PbCa2F6 in P-3m1, #164 was studied in ML-r²SCAN+rVV10 shifted to the HSE06 gap, where its direct optical absorption onset E_onset at 1 μm⁻¹ equals 6.57 eV.